| Compound | Theory | Remark | Energy of formation [eV atom⁻¹] |
|---|---|---|---|
| a-AlSnTeSe (atomic ratio Al:Sn:Te:Se = 41:24:12:23) | ML-r2SCAN+rVV10 | a learned potential made the glass | -0.40 |
| amorphous Fe63Nb13P14Al10 | ML-r2SCAN meta-GGA | a learned potential made the glass | -0.14 |
| a-SiB0.211C1.421 (density 2.712 g/cm³) | ML-r2SCAN+rVV10 | a learned potential made the glass | 0.26 |
| a-Si–Ca–O–N (23 at.% Si, 18 at.% Ca, 49 at.% O and 10 at.% N) | ML-r2SCAN+rVV10 | a learned potential made the glass | -2.86 |
| a-GeAsSeS (atomic ratio Ge:As:Se:S = 19:25:29:27) | ML-r2SCAN+rVV10 | a learned potential made the glass | -0.14 |
| a-Ga–Sn–Zn–Si–O (11.1 at.% Ga, 10 at.% Sn, 9.6 at.% Zn, 7.7 at.% Si and 61.6 at.% O) | ML-r2SCAN+rVV10 | a learned potential made the glass | -2.05 |
| a-Ta–Si–O (25.3 at.% Ta, 3.8 at.% Si and 70.9 at.% O) | ML-r2SCAN+rVV10 | a learned potential made the glass | -3.02 |
| amorphous Te17Ga8S75 | ML-r2SCAN+rVV10 | a learned potential made the glass | -0.04 |
| a-SrTe (atomic ratio Sr:Te = 27:73) | ML-r2SCAN+rVV10 | a learned potential made the glass | -0.66 |
| amorphous Si51N21H14C14 at 2.229 g/cm³ | ML-r2SCAN+rVV10 | a learned potential made the glass | -0.22 |
| a-TaWN (atomic ratio Ta:W:N = 79:6:15, density 2.216 g/cm³) | ML-r2SCAN+rVV10 | a learned potential made the glass | -0.09 |
| amorphous Si49H35Cu16 at 2.417 g/cm³ | ML-r2SCAN+rVV10 | a learned potential made the glass | 0.21 |
| a-Al–Ge–Hf–O (15.4 at.% Al, 12.2 at.% Ge, 8.3 at.% Hf and 64.1 at.% O) | ML-r2SCAN+rVV10 | a learned potential made the glass | -2.79 |
| amorphous NiTi alloy (atomic ratio Ni:Ti = 61:39) | ML-r2SCAN meta-GGA | a learned potential made the glass | -0.31 |
| a-SiCN:H (9 at.% Si, 8 at.% C, 20 at.% N and 63 at.% H, density 2.166 g/cm³) | ML-r2SCAN+rVV10 | a learned potential made the glass | -0.38 |
| a-CaZrLaS (atomic ratio Ca:Zr:La:S = 52:40:4:4) | ML-r2SCAN meta-GGA | a learned potential made the glass | 0.08 |